Estimated by a model fitted to DFT

crystal & method & remark & result \\
\hline
Mg(0001) deposited on CoAsS(120) & estimated r2SCAN+rVV10 & this method failed a lab check: work of separation & interface separation energy 1.4 J/m2 \\
SrHCl(001) deposited on hexagonal BN(0001) & estimated r2SCAN+rVV10 & - & interface separation energy 0.2 J/m2 \\
BaNbO$_3$(100) deposited on KZnF$_3$(100) & estimated r2SCAN+rVV10 & this method failed a lab check: work of separation & interface separation energy 2.2 J/m2 \\
TiB$_2$(10$\bar{1}$1) deposited on K$_2$S(111) & estimated r2SCAN+rVV10 & this method failed a lab check: work of separation & interface separation energy 0.4 J/m2 \\
P21/c Ba2Bi2O5(10-1) on Pmmm KAuO2(011) & estimated r2SCAN+rVV10 & - & interface separation energy 0.5 J/m2 \\
TlInTe$_2$(211) deposited on La$_2$O$_2$Te(103) & estimated r2SCAN+rVV10 & - & interface separation energy 0.7 J/m2 \\
Pbcn Mo2C(101) on Pm-3m Ti3AlC(110) & estimated r2SCAN+rVV10 & - & interface separation energy 5.4 J/m2 \\
Pnma ThSe2(101) on R3m InGaZnO4(11-20) & estimated r2SCAN+rVV10 & - & interface separation energy 1 J/m2 \\
SrRuO$_3$(010) deposited on CuAu(101) & estimated r2SCAN+rVV10 & - & interface separation energy 1.8 J/m2 \\
cubic ZrO$_2$(110) deposited on YNiBi(110) & estimated r2SCAN+rVV10 & - & interface separation energy 1.5 J/m2 \\
Im-3m Li(110) on P6/mmm HfB2(10-11) & estimated r2SCAN+rVV10 & - & interface separation energy 2.2 J/m2 \\
YIr$_2$(110) deposited on Ca$_2$Ta$_2$O$_7$(110) & estimated r2SCAN+rVV10 & this method failed a lab check: work of separation & interface separation energy 1.2 J/m2 \\
CoGa$_3$(001) deposited on LaMg$_3$(111) & estimated r2SCAN+rVV10 & - & interface separation energy 2.9 J/m2 \\
Sm(0001) deposited on Hf(10$\bar{1}$1) & estimated r2SCAN+rVV10 & - & interface separation energy 2.7 J/m2 \\
Mo(100) deposited on tetragonal HfO$_2$(101) & estimated r2SCAN+rVV10 & this method failed a lab check: work of separation & interface separation energy 2.3 J/m2 \\
Al(100) deposited on Zr$_3$O(10$\bar{1}$1) & estimated r2SCAN+rVV10 & - & interface separation energy 2.9 J/m2 \\
MgB$_2$(10$\bar{1}$0) deposited on Y$_2$Si$_2$O$_7$(010) & estimated r2SCAN+rVV10 & this method failed a lab check: work of separation & interface separation energy 1.9 J/m2 \\
In$_6$WO$_{12}$(11$\bar{2}$0) deposited on TlCl(110) & estimated r2SCAN+rVV10 & - & interface separation energy 0.7 J/m2 \\
Os(0001) on a Ti-terminated orthorhombic perovskite-type CaTiO$_3$(010) substrate & estimated r2SCAN+rVV10 & this method failed a lab check: a work of adhesion's change between two substrates & work of interfacial separation per unit area 1.7 J/m2 \\
CoSi(110) deposited on PtCoO$_2$(01$\bar{1}$2) & estimated r2SCAN+rVV10 & - & interface separation energy 2.5 J/m2 \\
Ni$_3$Si(100) deposited on Ba$_2$ZrO$_4$(001) & estimated r2SCAN+rVV10 & this method failed a lab check: work of separation & interface separation energy 1.3 J/m2 \\
WSi$_2$(001) deposited on Nb$_2$Se(001) & estimated r2SCAN+rVV10 & - & interface separation energy 1.9 J/m2 \\
NiSi(001) deposited on Ru$_5$Si$_3$(010) & estimated r2SCAN+rVV10 & - & interface separation energy 4.2 J/m2 \\
P4/mbm V3B2(100) on Fm-3m Co2FeAl(111) & estimated r2SCAN+rVV10 & - & interface separation energy 5.5 J/m2 \\